Machine-learning estimates:

According to ML-r2SCAN shifted to the HSE06 gap, La2BiAsO6 (Cmc21) has a photon energy hν at the 1 per micron onset of direct absorption of 3.99 eV. At the ML-r2SCAN+rVV10 shifted to the HSE06 gap level, CsScWO3F4 (C2/m) shows a photon energy hν at the 1 per micron onset of direct absorption of 5.35 eV. According to ML-r2SCAN shifted to the HSE06 gap with spin–orbit coupling, AcOAt (P4/nmm) has a photon energy hν at the 1 per micron onset of direct absorption of 3.63 eV. According to ML-r2SCAN+U shifted to the HSE06 gap, Na3Ca2Y3V2 (R-3) has a photon energy hν at the 1 per micron onset of direct absorption of 0.93 eV. According to ML-r2SCAN+rVV10 shifted to the HSE06 gap, C10H12Br2O2 (P-1) has a photon energy hν at the 1 per micron onset of direct absorption of 4.25 eV. At the ML-r2SCAN+U+rVV10 shifted to the HSE06 gap level, Nb(BF4)2 (C2/m) shows a photon energy hν at the 1 per micron onset of direct absorption of 3.75 eV. At the ML-r2SCAN+U shifted to the HSE06 gap level, Y2MgCrO6 (P1) shows a photon energy hν at the 1 per micron onset of direct absorption of 2.55 eV. According to ML-r2SCAN+rVV10 shifted to the HSE06 gap, CuC3N7H2 (P21/c) has a photon energy hν at the 1 per micron onset of direct absorption of 3.42 eV. According to ML-r2SCAN+rVV10 shifted to the HSE06 gap, ZrHSeCl (R3m) has a photon energy hν at the 1 per micron onset of direct absorption of 2.89 eV. At the ML-r2SCAN+rVV10 shifted to the HSE06 gap level, LiMnI3 (C2/m) shows a photon energy hν at the 1 per micron onset of direct absorption of 4.32 eV. According to ML-r2SCAN shifted to the HSE06 gap, Na2HfSi2O7 (P-1) has a photon energy hν at the 1 per micron onset of direct absorption of 7.06 eV. According to ML-r2SCAN shifted to the HSE06 gap with spin–orbit coupling, BiAlSeO6 (P-31c) has a photon energy hν at the 1 per micron onset of direct absorption of 3.14 eV.